Q: What does ML-r2SCAN+rVV10 with HSE06 band edges give for the Tl (0001)–Al₂O₃ (100) (β-gallia structure) interface?
A: The n-SBH is 2.12 eV.

Q: What does ML-r2SCAN+rVV10 with HSE06 band edges give for Co(0001) on ZrSiO4(101) (zircon structure)?
A: The n-SBH is 2.98 eV.